Surrogate-model predictions for known or invented materials:

ML-DFT-r2SCAN run on Mg6CoIn2 intermetallic [P21/c] finished: ρ0λ along the best axis = 19.8 ×10⁻¹⁶ Ω m²
ML-DFT-r2SCAN run on ordered In1.5Ga1.5B3O8 [P3m1] finished: specific isochoric heat capacity cv at T = 298 K = 0.493 kJ/(kg K)